Estimates for ideal, clean interfaces

Task: estimate the estimated r2SCAN+rVV10 result for P6/mmm YGa2(0001) on Pm-3n Nb3Sn(111).
Answer: work per unit area to separate the interface into two free surfaces 3.5 J m-2

Q: What does estimated r2SCAN+rVV10 give for orthorhombic MoP₂(021) on a B1 ThSe(100) substrate?
A: The work per unit area to separate the interface into two free surfaces is 1.9 J m-2.